Output of a DFT surrogate for possibly hypothetical materials.

Calculations on BaTi2Te5 (Pnma) with ML-r2SCANh, of the electrons alone, at long wavelengths yield a n of 3.63.

Calculations on K3NiH5 (P4/mbm) with ML-DFT-r2SCAN yield a predicted volume deformation potential of the band gap a$_V$ of 0.32 eV.